{"compound": "Nb(110) (Im-3m) deposited on ZrSiO4(100) (I41/amd)", "method": "ML-r2SCAN+rVV10 with HSE06 band edges", "remark": "this method failed a lab check", "p-SBH [eV]": 4.98}
{"compound": "Pd2Si(10-10) (P-62m) deposited on GaAs(111)B (F-43m), fit 2", "method": "ML-r2SCAN+rVV10 with HSE06 band edges", "remark": "this method failed a lab check", "p-SBH [eV]": 0.45}
{"compound": "Au(100) (Fm-3m) deposited on ZnF2(100) (P42/mnm), fit 2", "method": "ML-r2SCAN+rVV10 with HSE06 band edges", "remark": "this method failed a lab check", "p-SBH [eV]": 5.01}
{"compound": "I4/mmm In(110) on P-3m1 La2O3(0001)", "method": "ML-r2SCAN+rVV10 with HSE06 band edges", "remark": "this method failed a lab check", "p-SBH [eV]": 3.20}
{"compound": "Pm-3m LuMg(110) on Cmc21 Ge2ON2(110)", "method": "ML-r2SCAN+rVV10 with HSE06 band edges", "remark": "this method failed a lab check", "p-SBH [eV]": 3.76}
{"compound": "NbIr3(110) (Pm-3m) deposited on BaSiO3(001) (P212121)", "method": "ML-r2SCAN+rVV10 with HSE06 band edges", "remark": "this method failed a lab check", "p-SBH [eV]": 4.77}
{"compound": "TiAl3(112) (I4/mmm) deposited on RbTmS2(0001) (R-3m)", "method": "ML-r2SCAN+rVV10 with HSE06 band edges", "remark": "this method failed a lab check; 4f levels left out", "p-SBH [eV]": 0.24}
{"compound": "HfB12(110) (Fm-3m) deposited on Mg2SiO4(010) (Pnma)", "method": "ML-r2SCAN+rVV10 with HSE06 band edges", "remark": "this method failed a lab check", "p-SBH [eV]": 4.61}
{"compound": "I4/mmm MoSi2(001) on Pna21 BiInO3(010)", "method": "ML-r2SCAN+rVV10 with HSE06 band edges", "remark": "this method failed a lab check", "p-SBH [eV]": 2.54}
{"compound": "PtSe2(0001) (P-3m1) deposited on HgCdO2(100) (C2/m)", "method": "ML-r2SCAN+rVV10 with HSE06 band edges", "remark": "this method failed a lab check", "p-SBH [eV]": 1.38}
{"compound": "Cu(111) (Fm-3m) deposited on ZnCr2O4(110) (Fd-3m)", "method": "ML-r2SCAN+rVV10 with HSE06 band edges", "remark": "this method failed a lab check", "p-SBH [eV]": 2.17}
{"compound": "Pa-3 PdSb2(100) on C2/m CuNbO3(110)", "method": "ML-r2SCAN+rVV10 with HSE06 band edges", "remark": "this method failed a lab check", "p-SBH [eV]": 1.67}